ML-r2SCAN+U+rVV10 predicts that GdSiCl (Im-3m) has a net magnetic moment μ of 0.000 Bohr magnetons per atom.
ML-r2SCAN+rVV10 predicts that tetragonal AlCoSi₂C (I4/mmm) has a net magnetic moment μ of 0.000 Bohr magnetons per atom.
ML-r2SCANh gives monoclinic Tl₄ZnTe₃Pd₅Se (P2/m) a net magnetic moment μ of 0.000 Bohr magnetons per atom.
ML-DFT-r2SCAN predicts that trigonal ScCu₈ (P3̄m1) has a net magnetic moment μ of 0.000 Bohr magnetons per atom.
ML-DFT-r2SCAN predicts that BaPd4Ga4 (R-3m) has a net magnetic moment μ of 0.000 Bohr magnetons per atom.
ML-DFT-r2SCAN predicts that tetragonal Ti₅B₂Al (I4/mcm) has a net magnetic moment μ of 0.363 Bohr magnetons per atom.
ML-DFT-r2SCAN predicts that Ni6ZnO8 (Fm-3m) has a net magnetic moment μ of 0.055 Bohr magnetons per atom.
ML-DFT-r2SCAN gives Nb2O5 (P42/mmc) a net magnetic moment μ of 0.000 Bohr magnetons per atom.
ML-DFT-r2SCAN gives tetragonal LaIrAl₆ (P4/mmm) a net magnetic moment μ of 0.000 Bohr magnetons per atom.
ML-r2SCAN+rVV10 predicts that monoclinic Cu₃TeS (P2₁/m) has a net magnetic moment μ of 0.000 Bohr magnetons per atom.
ML-DFT-HSE06 gives Y2GeO (Cmcm) a net magnetic moment μ of 0.000 Bohr magnetons per atom.
ML-r2SCAN+rVV10 gives monoclinic HfP₂MoO₁₀ (Pc) a net magnetic moment μ of 0.000 Bohr magnetons per atom.